Estimated by a model fitted to DFT

Calculations on the Na(Al)-F(O) complex in sapphire (aluminum(III) oxide) with ML-predicted HSE06 yield a binding energy E_b (positive means attraction) for E_F = E_v + E_g/2 of 1.59 eV. With surrogate HSE06, we obtain for the Sn(Zr)-S(O) complex in monoclinic zirconium(IV) oxide (remark: shallow levels aren't counted) an E(0/2-) - E_VBM of 4.28 eV. Calculations on the H(i)-F(i) complex in diamond (carbon) with ML-predicted HSE06 yield a binding energy E_b (positive means attraction) for neutral pair from neutral constituents of 4.17 eV. Calculations on diffusion of Hf-site Y via Hf vacancies in polar orthorhombic hafnium(IV) oxide (Pca2_1, no. 29) (5- charge state) with ML-estimated HSE06 yield a migration barrier of 2.81 eV. Calculations on interstitial Li next to interstitial N in wurtzite ZnO (P63mc) with surrogate HSE06 yield a binding energy E_b (positive means attraction) for Li(i)^1+ + N(i)^0 -> (Li(i)–N(i))^1+ of 0.39 eV. Calculations on the Fe(i)-C(i) complex in alpha-gallium mononitride with ML-estimated HSE06 yield a binding energy E_b (positive means attraction) for E_F = E_v + E_g/2 of 0.86 eV. Calculations on Ta(i) migration in 3C-carborundum (F-43m, no. 216) (neutral charge state) with ML-estimated r2SCAN yield a migration barrier of 1.62 eV. With ML-HSE06, we obtain for the Mn(i)-Bi(Si) complex in diamond cubic elemental silicon (Fd-3m, no. 227) a binding energy E_b (positive means attraction) for n-type limit, E_F = E_c of 0.44 eV. With surrogate HSE06, we obtain for the V(O)-Lu(Si) complex in alpha-quartz silicon(IV) oxide (P3_221, no. 154) (remark: shallow levels aren't counted) an E(1+/1-) - E_VBM of 4.44 eV. With ML-estimated HSE06, we obtain for the S(O)-B(Hf) complex in ordered Hf0.5Zr0.5O2 (Pc, no. 7) (alloy with ordered site occupancy) (remark: shallow levels aren't counted) an E(3+/1+) - E_VBM of 2.24 eV. With ML-predicted HSE06, we obtain for the P(Si)-O(Si) complex in zinc-blende Si0.5Ge0.5 (alloy with ordered site occupancy) a binding energy E_b (positive means attraction) for neutral pair from neutral constituents of 0.81 eV. With ML-HSE06, we obtain for Ge on Mo's site next to Mg on Mo's site in 2H-MoS2 (P63/mmc) (remark: shallow levels aren't counted) an E(2-/3-) - E_VBM of 1.2 eV. With estimated HSE06, we obtain for the Sr(Ga)-Mg(Ga) complex in β-gallium sesquioxide (C2/m, no. 12) (remark: shallow levels aren't counted) an E(1+/0) - E_VBM of 0.7 eV. With ML-estimated HSE06, we obtain for the Cu(i)-S(O) complex in quartz-type germanium(IV) oxide (remark: shallow levels aren't counted) an E_CBM - E(1+/1-) of 0.9 eV. With ML-predicted HSE06, we obtain for the Zn(Si)-Ti(Si) complex in β-trisilicon tetranitride (remark: shallow levels aren't counted) an E_CBM - E(2-/3-) of 0.87 eV. With ML-predicted r2SCAN, we obtain for As migration by the vacancy mechanism in Y2O3 (Ia-3) (bixbyite, on O's site, paired with a vacancy of O, charge -1) a migration barrier of 2.93 eV.